These calculated values have been blurred a little, so none is exact.

The approximate DFT-HSE06 result for the binding energy for neutral defects (> 0 is attractive) of a silicon substitutional on lanthanum neighboring an oxygen monovacancy (SiLa–VO) in hexagonal La2O3 is about 0.07 eV.
What does approximate DFT-HSE06 give for the binding energy for neutral defects (> 0 is attractive) of a carbon substitutional on boron neighboring a carbon substitutional on boron (CB–CB) in h-BN (P63/mmc)? -0.6 eV.
We consider an aluminum substitutional on gallium neighboring a silicon substitutional on gallium (AlGa–SiGa) in InGaZnO4 (P2/m, ordered alloy), for which the approximate DFT-HSE06 binding energy for neutral defects (> 0 is attractive) is -0.06 eV.
Here the binding energy for neutral defects (> 0 is attractive) for P on Ge's site next to interstitial H in α-quartz GeO2 (P3121) (remark: the host may rearrange around P_Ge–H_i(0)) is given by approximate DFT-HSE06 as 2.3 eV.
